These calculated values have been blurred a little, so none is exact.

Q: What is the approximate r2SCAN segregation energy (from the interior of GaAs) for Mg incorporated on Ga or In sites at the In0.25Ga0.75As/GaAs(001) heterojunction interface (sheet concentration of 0.78×10¹⁴ atoms/cm²)? A: -0.18 eV.
The entry for the NdCuS2(001)/t-ZrO2(101) heterojunction (remark: 4f levels left out) records the approximate r²SCAN+rVV10 with HSE06 band edges conduction offset (film less substrate) as -0.7 eV.
According to approximate HSE06, the transition level above valence band (+1/0) for a defect pair of Be replacing Ga and F replacing O in monoclinic Ga2O3 equals about 0.72 eV.
Estimated segregation energy per defect for a (21-30) grain boundary in Ru, second form, with C in hole 1 (approximate HSE06 (Ansatz, on a learned potential's structure, coarse mesh)): -1.30 eV.
For Nb in the Ta matrix (T = 900 K), the free energy of segregation to grain boundaries expected from approximate r2SCAN is -0.1 eV.
Note that the approximate r2SCAN top of the highest hop in which the guest moves for Zn migration by the vacancy mechanism in Pt (Fm-3m, fcc, on Pt's site, paired with a vacancy of Pt) is about 0.75 eV.
With approximate r2SCAN, the segregation energy (from the interior of Ge) for Te in place of Ge or Si at the interface of Si0.5Ge0.5 on Ge(001) (0.78×10¹⁴ per cm²) (remark: the alloy is an ordered stand-in) is -0.16 eV.
Property: migration barrier (in all three dimensions); system: interstitial vanadium diffusion in zinc blende AsB (F-43m, +1 charge state, unpaired electrons: 2); approximate r2SCAN value: 2.39 eV.
The approximate r2SCAN result for the upper bound on the migration barrier (in all three dimensions) of interstitial Li diffusion in rutile O2Ti (P42/mnm, +1 charge state) (remark: The lowest form's or the saddle's largest moves, in the smaller cell and then in HSE06, add up to over 0.8 Å, so HSE06's value is less sure) is 1.4 eV.
According to approximate HSE06, the binding energy (positive if they attract) (between neutral defects) for Se on As's site next to interstitial H in zinc-blende GaAs (F-43m) equals 1.7 eV.
Here the unrelaxed work of separation for the Mg(10-10)/PtSe2 monolayer junction is given by approximate r²SCAN+rVV10 as about 1.66 J/m².
